Sr₂₄Zr₅MoO₃₆ (P3̄), (2 1 0) surface
functional: ML-DFT-r2SCAN
IP: 2.06 eV

SrHfSb₂ (R3̄m)
functional: ML-r²SCAN+rVV10
formation enthalpy: -0.93 eV per atom

LuFe₂BiO₆ (P4̄m2)
functional: ML-DFT-HSE06
formation enthalpy: -2.02 eV per atom

a-Ge₀.₁₈As₀.₂₂Se₀.₆
functional: ML-r²SCAN+rVV10
remark: a learned potential made the glass
formation energy E_f: -0.12 eV per atom